Estimates, from a fitted model

Table. ML-estimated bulk modulus [GPa].
Rb3Nb3Si2O13 | 100
PrNbO4 | 132
Ni3Rb | 56
CdMgSe2Te9Y6 | 46.5
C2CdO2 | 61
Ir6.65Si0.35B3 | 329
NiO5Ti2 | 179
Br3N | 8.0
Fe2ORu | 184
Ca1.59Mg0.987Co0.01Mn0.002C2O5.411 | 90
Cu1.53Ag0.25Se | 75
Pb15Se19 | 40.5
CoI3 | 14.0
O4SrV2 | 146
CoH2S2 | 28.7
Ni0.85Zn0.15Pt3O6 | 224
P2Ru2Sm | 122
MnNi3O12Ti4 | 187
Mg5Zn8 (space group I-43m) | 60
Bi2FeS4 | 40.0
Ca4F20Pd3 | 20.3
Yb0.15Cr2.85Te4 | 44.7
Ba2.9Sr0.1VO4.8 (space group I4/mcm) | 75
B2Li2O7Tm2 | 103
Zn0.7Fe0.3Se | 57
Pd2S7Tm2 (space group Fd-3m) | 81
HO2V | 131
Al0.47Ga1.53O3 | 188
NSZr2 | 185
BrH4NO6P4 | 18.3
F12In2Pb3 | 49.2
ZnH12Br2N4 | 17.2